Approximate values: calculated results with some random noise added.

Note that the approximate r²SCAN segregation energy (from the interior of GaN) for interfacial Cd occupying Ga or In lattice sites in the In0.25Ga0.75N/GaN(0001) heterostructure (2.85×10¹⁴ atoms/cm²) (remark: a nearly equal site gives another shift) is -0.20 eV.
Question: For a missing aluminum atom complexed with a silicon substitutional on aluminum in rhombohedral LaAlO3 (R-3c) (remark: the host may rearrange around Si_Al–v_Al(0)), what is the binding energy (positive if they attract) (between neutral defects) in approximate HSE? Answer: about 4.7 eV.
Method: approximate r2SCAN+rVV10; property: unrelaxed work of separation; structure: 1L-GeSe contacted by Nb2CS2; value: about 0.68 J/m².
Within approximate HSE, the partition energy (inside AlAs less inside GaAs) for interfacial In occupying Al or Ga lattice sites in the AlAs/GaAs(001) heterostructure (1.56×10¹⁴ atoms/cm²) comes to 0.01 eV.
The entry for Ga migration by the vacancy mechanism in La2O3 (P-3m1, hexagonal, on La's site, paired with a vacancy of La, charge -3) records the approximate r²SCAN top of the highest hop in which the guest moves as 1.43 eV.
Note that the approximate HSE06 + SOC hole barrier from the first layer into the second for an AlxGa1−xN (x = 0.25)/AlxGa1−xN (x = 0.125) heterostructure (substrate: AlN(0001)) (remark: this method failed a lab check: barrier for holes) is -0.17 eV.
For a vacancy of O next to interstitial H in Si2N2O (Cmc21) (remark: the atom fills the vacancy), approximate HSE gives the binding energy (positive if they attract) (v_O(0) + H_i(+1) → v_O–H_i(+1)) as about 0.5 eV.
The approximate HSE functional places the migration barrier (in all three dimensions) for indium hopping between interstitial positions in cubic zinc telluride (ZnTe) (F-43m, zinc-blende, charge state +1) (remark: The lowest form's or the saddle's largest moves, in the smaller cell and then in HSE06, add up to over 0.8 Å, so HSE06's value is less sure) at about 0.53 eV.
